Predictions of a model fitted to DFT.

compound	functional	remark	mean bond length [angstrom]
amorphous Si90Zr10 oxynitride with 28% N	ML-r²SCAN+rVV10	a learned potential made the glass	1.72
amorphous (ZnO)0.817(TeO2)0.136(Ga2O3)0.047	ML-r²SCAN+rVV10	a learned potential made the glass	1.97
amorphous (In2O3)0.439(SnO2)0.489(GeO2)0.072	ML-r²SCAN+rVV10	a learned potential made the glass	2.11
amorphous (La2O3)0.29(ZrO2)0.594(TeO2)0.116	ML-r²SCAN+rVV10	a learned potential made the glass	2.30
amorphous Hf0.64Y0.36O0.82N0.67	ML-r²SCAN+rVV10	a learned potential made the glass	2.20
amorphous Al79Y16Zr5 oxide	ML-r²SCAN+rVV10	a learned potential made the glass	1.93
amorphous Fe70Si7N9H14 (at.%, 3.075 g/cm3)	ML-r²SCAN+rVV10	a learned potential made the glass	2.19
amorphous Si60Y40 oxynitride with 50% N	ML-r²SCAN+rVV10	a learned potential made the glass	2.04